Output of a DFT surrogate for materials that may not exist (not calculations):

molybdenum indium germanide (Mo5InGe2) (#140) by ML-r²SCAN → volume-normalised absorption cross-section of a small spherical particle in water over 700–1350 nm 4.37 μm²/μm³
intermetallic Y4AgBa7 (#12) by ML-r²SCAN → volume-normalised absorption cross-section of a small spherical particle in water over 700–1350 nm 7.71 μm²/μm³